Task: estimate the ML-DFT-HSE06 result for Al₆MgSiAs₈ [P4̄2₁m].
Answer: predicted band gap 1.90 eV

Task: estimate the ML-DD-RSH-CAM result for Al on Ti's site in Ti3GeO8 [C222] (remark: further charges may be stable).
Answer: transition level above valence band (+1/0) 1.27 eV

Task: estimate the ML-DFT-r2SCAN result for Lu₂ZrO₅ (lutetium zirconium oxide) [P2₁/c].
Answer: mean electron effective mass 1.73 m_e

Task: estimate the ML-DFT-HSE06 result for Rb2CaPa2S7 [I4/mmm].
Answer: predicted band gap 2.33 eV

Q: What does ML-DFT-r2SCAN give for the neutral Va_B defect in vanadium monoboride [Fm3̄m] (boron chemical potential at its upper limit)?
A: The formation energy is 2.50 eV.

Task: estimate the ML-r2SCAN+rVV10 result for bct In(101)/rhombohedral CdCN₂(011̄2) (remark: this method failed a lab check).
Answer: work of separation 0.53 J/m²

Q: What does ML-HSE06 with spin–orbit coupling give for an In₀.₆₂₅Ga₀.₃₇₅As/GaP heterostructure, coherently strained to (001)-oriented GaAs (remark: this method failed a lab check)?
A: The hole barrier from the first layer into the second is 0.51 eV.

Task: estimate the ML-RPBE result for the (121) surface of KAu3Sn3 [Pmmn].
Answer: adsorption energy of H by RPBE 0.08 eV

Task: estimate the ML-r2SCAN with HSE06's shift result for non-crystalline (Ta₂O₅)₀.₃₉₁(TiO₂)₀.₅₅₁(Bi₂O₃)₀.₀₅₈ (remark: a learned potential made the glass; this method failed a lab check).
Answer: predicted Tauc gap 4.20 eV

Task: estimate the ML-DFT-r2SCAN result for terbium(III) telluride [Fddd].
Answer: electronic permittivity 8.3

Q: What does ML-r2SCAN with HSE06's shift give for amorphous Si74Al23B3 oxynitride with 68% N (remark: a learned potential made the glass; this method failed a lab check)?
A: The predicted Tauc gap is 4.88 eV.

Q: What does an ML model of a dielectric-dependent hybrid with spin–orbit coupling give for β-Al1.5Ga0.5O3/β-Al1.25Ga0.75O3 on β-AlGaO3(001) (remark: this method failed a lab check)?
A: The hole barrier from the first layer into the second is -0.09 eV.